Values estimated by a neural network for materials that may not exist (not calculations):

[ML-r2SCAN] La₂Rh₇Al₃ (P2/m): Im ε_inter at ħω = 0.5 eV = 90
[ML-r2SCAN] SrScIn6 (P4/mmm): Im ε_inter at ħω = 0.5 eV = 77
[ML-r2SCAN] Zr24Te7Ru4S (P-62m): Im ε_inter at ħω = 0.5 eV = 69
[ML-r2SCAN] Rh3TeB7 (Cmcm): Im ε_inter at ħω = 0.5 eV = 34